# ML estimates for materials that may not exist (not calculations)

| compound | space group | system | method | energy cost of swapping two nearby atoms [eV] |
|---|---|---|---|---|
| Y6ZnIn2 | P-62m | Zn and In on each other's sites, charge: 0 | ML-r2SCAN | 0.58 |
| Ba9Ta2Ru2O18 | R-3c | Ru and Ba on each other's sites, charge: 0 | ML-r2SCAN | 3.86 |
| Ca3Ti2O7 | Cmcm | Ca and Ti on each other's sites, charge: 0 | ML-r2SCAN | 2.96 |
| hexagonal chromium tantalum sulfide (CrTa4S8) | No. 194 | (Ta_S + S_Ta) defect complex, charge: 0 | ML-r²SCAN+rVV10 | 7.93 |
| cubic intermetallic HfZrRuIr | No. 216 | (Zr_Ir + Ir_Zr) defect complex, charge: 0 | ML-r2SCAN | 2.05 |
| orthorhombic Rb3SrSi3SnSb4 | No. 62 | (Sr_Sn + Sn_Sr) defect complex, charge: 0 | ML-r²SCAN+rVV10 | 1.54 |
| tetragonal magnesium nickel phosphide (Mg4NiP) | No. 124 | (Ni_Mg + Mg_Ni) defect complex, charge: 0 | ML-r2SCAN | 1.61 |
| orthorhombic Cr5ON4 | No. 71 | (N_O + O_N) defect complex, charge: 0 | ML-r2SCAN | -0.14 |
| zinc blende BSb | - | (Sb_B + B_Sb) defect complex, charge: 0 | ML-r2SCAN | 4.14 |
| monoclinic Al4SeO8 | No. 12 | (Al_Se + Se_Al) defect complex, charge: 0 | ML-r2SCAN | 0.78 |
| CdAl4As4Se | R3m | Al and Cd on each other's sites, charge: 0 | ML-r2SCAN | 0.28 |
| chalcopyrite InAgTe2 | - | (Ag_In + In_Ag) defect complex, charge: 0 | ML-r²SCAN+rVV10 | 0.85 |